Predictions of a model fitted to DFT (not simulated directly).

ML-r2SCAN meta-GGA run on triclinic AgCZr3 [P-1, #2] finished: energy of formation = -0.43 eV/atom
ML-r2SCAN meta-GGA run on Hf3Sc4Cu5Ir5 [Pnma] finished: plasma frequency = 2.32 eV
ML-r2SCAN meta-GGA run on orthorhombic Gd3Pd8Te4 [Cmmm, #65] finished: energy of formation = -0.85 eV/atom
an ML model of a dielectric-dependent hybrid + SOC run on β-Al0.25In0.25Ga1.5O3/β-Al1.5In0.5O3 on β-Al1.25In0.5Ga0.25O3(010) (remark: this method failed a lab check) finished: hole barrier from the first layer into the second = 0.27 eV
ML-r2SCAN meta-GGA run on trigonal MoO3 (molybdenum trioxide) [P31m, #157], (0001) surface plane finished: ionization energy = 8.94 eV
ML-r²SCAN+rVV10 with HSE06 band edges run on Cu(111) in contact with LiCl(001) finished: electron barrier = 4.09 eV
ML-r2SCAN meta-GGA run on orthorhombic Rh3TaZn2 [Cmmm, #65], (111) surface plane finished: work function = 4.45 eV
ML-r²SCAN+rVV10 on a learned potential's paths run on triclinic C14H14Cl2CuN2 [P-1, #2], copper diffusion via vacancies, ion charge: 1, path: the easiest finished: migration barrier = 1.21 eV
an ML model of the study of adsorption in HSE06+D4 (starting from r²SCAN's structures) run on triclinic Ga2NbNi5 [P1, #1], (1-10) surface plane finished: adsorption energy of H by HSE06+D4 = -1.00 eV
an ML model of a dielectric-dependent hybrid + SOC run on β-Ga2O3/β-In0.5Ga1.5O3 on β-Al0.5Ga1.5O3(010) (remark: this method failed a lab check) finished: hole barrier from the first layer into the second = -0.09 eV
an ML model of a learned potential run on amorphous Mg0.47Si0.36Al0.17O1.45 finished: density = 2.69 g/cm³
ML-HSE06 + SOC run on In0.875Ga0.125As0.125P0.875/MgSe0.875Te0.125 on GaAs(001) (remark: this method failed a lab check) finished: hole barrier from the first layer into the second = 0.92 eV
ML-r²SCAN+U run on monoclinic Al2CrLi2O8Sb [Cm, #8] finished: shear modulus = 97 GPa
ML-r²SCAN+rVV10 with HSE06 band edges run on Fm-3m CaF2(111) on P42/nmc ZrO2(100) finished: valence offset (film less substrate) = -2.65 eV
ML-r²SCAN+U run on orthorhombic Al7Bi4FeO18 [Fmmm, #69] finished: estimated band gap = 2.60 eV
ML-r2SCAN meta-GGA run on La6Pt3Ni [R3] finished: estimated band gap = 0.00 eV
ML-r2SCAN meta-GGA run on NbCrN/AlGaN2(0001) interface finished: interface energy = -0.09 J/m²
ML-r2SCAN meta-GGA run on monoclinic GdLi2O6Os [C2/m, #12] finished: energy of formation = -2.14 eV/atom
ML-r²SCAN+rVV10 run on rhombohedral Hf4Mo3O21Zr2 [R3c, #161] finished: static permittivity = 15.0
ML-r²SCAN with HSE06's shift run on amorphous zirconium lanthanum niobium oxynitride (La/(Zr+La+Nb) = 0.13, Nb/(Zr+La+Nb) = 0.1, N/(N+O) = 0.33) (remark: a learned potential made the glass; this method failed a lab check) finished: estimated Tauc gap = 3.25 eV
ML-HSE06 + SOC run on In0.0625Al0.9375As0.6875P0.3125/AlAs on Si0.25Ge0.75(001) (remark: this method failed a lab check) finished: hole barrier from the first layer into the second = -0.08 eV
ML-r2SCAN meta-GGA run on hexagonal AlNb3Pt18Zn2 [P-6m2, #187] finished: plasma frequency = 2.48 eV
ML-r²SCAN+rVV10 run on In3AlP4 [P-43m], (100) surface finished: surface energy = 1.17 J/m2
ML-r2SCAN meta-GGA run on monoclinic Mg2NiZn2 [C2/m, #12] finished: estimated band gap = 0.00 eV
ML-r²SCAN+rVV10 with HSE06 band edges run on V2O5(001)/BaAgSb(0001) heterostructure, coincidence cell 2 finished: valence offset (film less substrate) = -2.73 eV
ML-r²SCAN+rVV10 run on bilayer Lu2CBr2 (remark: this method failed a lab check) finished: work of separation = 0.240 J/m²
ML-HSEsol run on monoclinic In15LaSe16Te8 [Cm, #8] finished: estimated band gap = 2.02 eV
an ML model of the study of a defect (r²SCAN, against HSE06's band edges, with one trapped carrier's self-interaction removed) run on orthorhombic CdS2Zn [Pna2_1, #33], copper replacing zinc (Cu(Zn)) (remark: further charges may be stable) finished: defect's formation energy in mid-gap, under the growth that favours it = 0.37 eV
ML-r²SCAN+U run on orthorhombic CoNb2O6 (cobalt niobate) [Pmn2_1, #31], at 300 kelvin finished: isotopically pure lattice thermal conductivity = 4.2 W/(m K)
ML-r²SCAN+D3 run on amorphous Ge0.15Si0.04Sb0.11Te0.7 (remark: a learned potential made the glass) finished: estimated gap without tail states = 0.96 eV
ML-r²SCAN+rVV10 run on CaPtTeO6 [P312] finished: estimated band gap = 2.72 eV
ML-r²SCAN+rVV10 with HSE06 band edges run on BiOCl(001)/CaF2(110) heterostructure, coincidence cell 2 finished: valence offset (film less substrate) = 0.59 eV